## Sc-La-Co compound Sc4LaCo5 (P4/mmm)
ML-DFT-r2SCAN results
G-modulus: 53 GPa

## Ba3Cu4O8 (Fmmm)
ML-r²SCAN+U results
G-modulus: 30.5 GPa